## Hf3Rh4Zn (R-3m)
ML-DFT (r2SCAN) results
unscreened plasma energy of free electrons: 4.6 eV

## Sr12Ag6In (Im-3)
ML-DFT (r2SCAN) results
unscreened plasma energy of free electrons: 1.8 eV